Approximate values from a learned model for real and hypothetical materials (not calculations):

According to ML-r²SCAN+rVV10, Cmcm Nb2B3(010) on Fm-3m TaN(100) has a Φ(Nb₂B₃) − Φ(TaN) of 1.0 eV.

At the ML-r2SCAN meta-GGA level, LaCuZn11 (C2/m) shows a reflectance at the dip of 67 %.

At the ML-r2SCAN meta-GGA level, InPO₄ (P2/c) (at 300 K) shows a median lifetime of heat-carrying phonons of 10 ps.

According to ML-r2SCAN meta-GGA, SrCaCuGe2 (I-4m2) has a 633 nm reflectance of 42 %.